compound; functional; remark; work of separation (WoS) [J/m²]
Sb2TeSe2(0001)/PtTe(0001); ML-r2SCAN+rVV10; this method failed a lab check; 0.35
ScPd3(100)/HgCdTe2(100) [zincblende (110)]; ML-r2SCAN+rVV10; this method failed a lab check; 1.83
MgF2(101)/Ge2Sb2Te5(0001); ML-r2SCAN+rVV10; this method failed a lab check; 0.23
cubic ZnS(110)/BaSiF6(10-10); ML-r2SCAN+rVV10; this method failed a lab check; 0.32
BP(111)B/GeSb2Te4(0001); ML-r2SCAN+rVV10; this method failed a lab check; 0.61
Pm-3m HfRu(100) on F-43m CdSe(110); ML-r2SCAN+rVV10; this method failed a lab check; 2.28
GaSb(110)/Bi2MgO6(101); ML-r2SCAN+rVV10; this method failed a lab check; 2.71
SnO(001)/NaInSe2(10-14); ML-r2SCAN+rVV10; this method failed a lab check; 0.32
Re(10-10)/In4Se3(100); ML-r2SCAN+rVV10; this method failed a lab check; 2.33
tetragonal BaTiO3(110)/GaTe(20-1); ML-r2SCAN+rVV10; this method failed a lab check; 0.31
cubic ZnS(110)/MgI2(0001); ML-r2SCAN+rVV10; this method failed a lab check; 0.20
WS2(0001)/Na2O(111); ML-r2SCAN+rVV10; this method failed a lab check; 0.33